Machine-learning estimates for materials that may not exist

ML-r2SCAN predicts that Ac2 O5 Pd2 [P4$_{2}$/m] has a Θ$_{D}$ from the first moment of the phonon DOS of 565 K.
ML-r2SCAN predicts that Ag12 Al3 Au3 Li4 [I$\bar{4}$2m] has an imaginary dielectric function ε$_{2}$ (interband only) at 2 eV of 5.7.
ML-r²SCAN+rVV10 with HSE06 band edges gives the SrF$_{2}$ (111)/BaSnO$_{3}$ (110) interface a conduction band offset ΔE$_{c}$ (positive if lower in the substrate) of 3.9 eV.
ML-r²SCAN+rVV10 predicts that Ag$_{2}$GeO$_{3}$ (010) deposited on VH$_{2}$ (111), lattice match 2 has a minimum interfacial distance of 1.8 Å.